Estimates for ideal, clean interfaces

Compound, Theory, Remark, Ideal work of separation [J/m²]
orthorhombic Zr₃AlN (021)/L10 MnPt (110), ML-predicted r2SCAN+rVV10, -, 3.7
F-43m BN(100) on Fm-3m MgS(100), ML-predicted r2SCAN+rVV10, -, 2.1
B2 YAg (111)/cubic BaF₂ (110), ML-predicted r2SCAN+rVV10, this method failed a lab check: work of separation, 1.1
fcc Cu (100)/rhombohedral RbLaSe₂ (0001), ML-predicted r2SCAN+rVV10, this method failed a lab check: work of separation, 0.3
tetragonal NbTe₄ (110)/monoclinic MgV₂O₆ (101̄), ML-predicted r2SCAN+rVV10, this method failed a lab check: work of separation, 0.3
tetragonal ZnGa₂Te₄ (001)/tetragonal Cu₂CdSiTe₄ (001), ML-predicted r2SCAN+rVV10, -, 0.7
δ-NbN (100)/trigonal Ge₂Sb₂Te₅ (0001), ML-predicted r2SCAN+rVV10, this method failed a lab check: work of separation, 0.8
cubic YbHg (100)/C40 TaGe₂ (101̄1), ML-predicted r2SCAN+rVV10, -, 2.8
C2/c LaNbO4(010) on Cmc21 Rb2S3(010), ML-predicted r2SCAN+rVV10, -, 0.7
rhombohedral Ba₃As₂O₈ (0001)/monoclinic NiPS₃ (001), ML-predicted r2SCAN+rVV10, -, 0.4
cubic Na₂Se (111)/hexagonal AlN (0001)B, ML-predicted r2SCAN+rVV10, -, 1.3
MAX-phase Ti₂AlN (0001)/tetragonal TiGa₃ (001), ML-predicted r2SCAN+rVV10, -, 4.5